- TaSn2 on top of H-terminated diamond (111): ML-r2SCAN with HSE06 band edges (remark: this method failed a lab check) φ_Bn 4.90 eV
- SrTe3O8 in P42/m, Sr vacancy, in the growth that favours it most: ML-r2SCAN with HSE06 band edges (remark: further charges may be stable) formation energy (E_F = E_g/2) 1.48 eV
- P63/mmc Hf(10-10) on R-3m NaScO2(10-14): ML-r2SCAN+rVV10 (remark: this method failed a lab check) work of separation W_sep 1.49 J/m2
- PtSn2 on top of GaP (100): ML-r2SCAN with HSE06 band edges (remark: this method failed a lab check) φ_Bn 1.35 eV